Machine-learning estimates, not calculations

surrogate r2SCAN+rVV10 run on tetragonal Ti₅Si₄(001) with a cubic ZrIr₃(111) overlayer finished: ideal work of separation = 4.36 J m-2
surrogate r2SCAN+rVV10 run on Pt(111)/ZrO₂(110) (polar orthorhombic hafnia structure) stack (remark: this method failed a lab check: a work of adhesion's change between two substrates) finished: ideal work of separation = 1.65 J m-2
surrogate r2SCAN+rVV10 run on I4/mmm HfH2(101) on P213 ZrOS(100) (remark: this method failed a lab check: work of separation) finished: ideal work of separation = 1.92 J m-2
surrogate r2SCAN+rVV10 run on Pmmn Cu3Al(001) on P-3m1 MgCl2(0001) (remark: this method failed a lab check: work of separation) finished: ideal work of separation = 0.25 J m-2
surrogate r2SCAN+rVV10 run on Pt₃Sn(111)/NaTaO₃(120) (orthorhombic perovskite structure) stack (remark: this method failed a lab check: a work of adhesion's change between two substrates) finished: ideal work of separation = 0.91 J m-2
surrogate r2SCAN+rVV10 run on hexagonal InN(112̄0) with a pyrite-type PdAs₂(100) overlayer (remark: this method failed a lab check: work of separation) finished: ideal work of separation = 2.34 J m-2
surrogate r2SCAN+rVV10 run on CrSi2-type TaGe₂(101̄1) with a hexagonal YCu₅(112̄1) overlayer finished: ideal work of separation = 3.06 J m-2
surrogate r2SCAN+rVV10 run on cubic InP(110) with a trigonal CaMg₂Bi₂(0001) overlayer finished: ideal work of separation = 0.86 J m-2
surrogate r2SCAN+rVV10 run on hexagonal MoP(101̄1) with a CuAu-I-type MnPt(101) overlayer finished: ideal work of separation = 3.41 J m-2
surrogate r2SCAN+rVV10 run on tetragonal Ti₃Ge(110) with an orthorhombic PtGe₂(110) overlayer finished: ideal work of separation = 2.61 J m-2
surrogate r2SCAN+rVV10 run on cubic CdTe(111)A with a hexagonal AlB₂(0001) overlayer (remark: this method failed a lab check: work of separation) finished: ideal work of separation = 0.62 J m-2
surrogate r2SCAN+rVV10 run on Mg(0001)/Ta-ended TaN(101̄1) (tungsten carbide structure) stack (remark: this method has passed no lab check, and failed one on pairs that react) finished: ideal work of separation = 2.61 J m-2
surrogate r2SCAN+rVV10 run on orthorhombic ZnCl₂(010) with a zircon-type HfSiO₄(100) overlayer finished: ideal work of separation = 0.88 J m-2
surrogate r2SCAN+rVV10 run on tetragonal AlInAs₂(112) [zincblende (110)] with an orthorhombic Nb₃B₄(001) overlayer (remark: this method failed a lab check: work of separation) finished: ideal work of separation = 2.61 J m-2
surrogate r2SCAN+rVV10 run on spinel ZnCr₂O₄(100) with a full-Heusler Co₂MnGe(100) overlayer (remark: this method failed a lab check: work of separation) finished: ideal work of separation = 2.8 J m-2
surrogate r2SCAN+rVV10 run on Fd-3m HfMo2(100) on C2/m NbSb2(20-1) finished: ideal work of separation = 3.12 J m-2
surrogate r2SCAN+rVV10 run on Pm-3m ScRh3(111) on I41/amd NbBO4(100) (remark: this method failed a lab check: work of separation) finished: ideal work of separation = 1.79 J m-2
surrogate r2SCAN+rVV10 run on cubic K₂Se(111) with a trigonal BaMg₂As₂(0001) overlayer finished: ideal work of separation = 0.48 J m-2
surrogate r2SCAN+rVV10 run on B35 CoSn(101̄0) with a body-centered cubic W(100) overlayer finished: ideal work of separation = 4.24 J m-2
surrogate r2SCAN+rVV10 run on rhombohedral CrCl₃(0001) with a hexagonal Nb₂AlC(0001) overlayer (remark: this method failed a lab check: work of separation) finished: ideal work of separation = 0.97 J m-2
surrogate r2SCAN+rVV10 run on cubic FeNi₃(111) with a cubic YZn(110) overlayer finished: ideal work of separation = 3.57 J m-2
surrogate r2SCAN+rVV10 run on Ca(111)/WO₂(100) (tugarinovite structure) stack (remark: this method has passed no lab check, and failed one on pairs that react) finished: ideal work of separation = 2.12 J m-2
surrogate r2SCAN+rVV10 run on olivine-type BeAl₂O₄(010) with a cubic FeRh(110) overlayer (remark: this method failed a lab check: work of separation) finished: ideal work of separation = 1.47 J m-2
surrogate r2SCAN+rVV10 run on cubic LaPb₃(100) with a Chevrel-phase Mo₃Te₄(101̄1) overlayer finished: ideal work of separation = 1.35 J m-2